Estimates for ideal, clean interfaces

Crystal	Functional	Separation work [J m⁻²]
film of cubic Ba2MgWO6(111) on cubic Si(110)	ML-r2SCAN+rVV10	0.94
film of cubic V3Si(110) on cubic MgAg(110)	ML-r2SCAN+rVV10	2.76